# Predictions of a model fitted to DFT for known or invented materials (not calculations)

With ML-r2SCAN+rVV10, we obtain for the (100) surface of Hg2ZnBeTe4 (I-42m) (from the bulk band edges) an IP of 5.16 eV.
Calculations on Rb5NaCuSn3Br6Cl9 (P4/mmm) with ML-r2SCAN+rVV10 yield an estimated band gap Eg of 0.36 eV.
With ML-r2SCAN+rVV10, we obtain for glassy (La2O3)0.55(BaO)0.264(HfO2)0.186 (remark: a learned potential made the glass) a Young's modulus E of 71 GPa.
With ML-r2SCAN with hybrid band edges, we obtain for Ga2Hf2O7 in contact with InAlAs2 (remark: a learned potential made the glass; this method failed a lab check) a conduction-band offset (Ga2Hf2O7 minus InAlAs2) of 0.98 eV.
Calculations on a K2Se3(010)/Na2Te(111) heterostructure with ML-r2SCAN+rVV10 with HSE06 band edges yield a valence-band offset (K2Se3 minus Na2Te) of 0.04 eV.
Calculations on the InNi/HfO2 interface with ML-r²SCAN (remark: a learned potential made the glass; this method failed a lab check) yield a gate electrode EWF of 4.01 eV.
Calculations on Ba2YbYHfZrS9 (P-1) with ML-HSE yield an estimated band gap Eg of 1.88 eV.
Calculations on AuSe (I4/m) with ML-HSE yield an estimated band gap Eg of 0.00 eV.